Estimated by a model fitted to DFT

{"formula": "cubic diamond (carbon)", "case": "Cu–N complex (Cuᵢ–N_C)", "xc": "ML-predicted hybrid DFT (HSE06)", "remark": "shallow levels aren't counted", "transition level above valence band (0/-1) [eV]": 5.1}